Surrogate-model predictions

tetragonal TiAlN2 (001) [rock salt (100)]/face-centered cubic Al (100) stack
functional: ML-r2SCAN+rVV10
interfacial work of separation: 2.19 J/m^2